Estimates for ideal, clean interfaces

| compound | functional | work of separation [J/m2] |
|---|---|---|
| Rb2Se(111)/Sr3SiO5(110) | ML-r²SCAN+rVV10 | 0.8 |